Properties predicted by machine learning for known or invented materials (not simulated directly):

ML-r²SCAN+rVV10 run on Ir(001) on MgB2(10−11) (aluminium diboride structure) (remark: this method failed a lab check) finished: work of separation = 4.65 J/m2
ML-DFT-r2SCAN run on orthorhombic Cs2Zn5As4 [Cmcm], temperature: 300 finished: isotopically pure average lattice thermal conductivity at room temperature (r2SCAN, BTE) = 1.42 W/m·K